Surrogate-model predictions

When the Ba₂CaWO₆(110)/ZnRh₂O₄(100) interface is calculated with surrogate r2SCAN+rVV10, the W_sep is 2.2 J m⁻².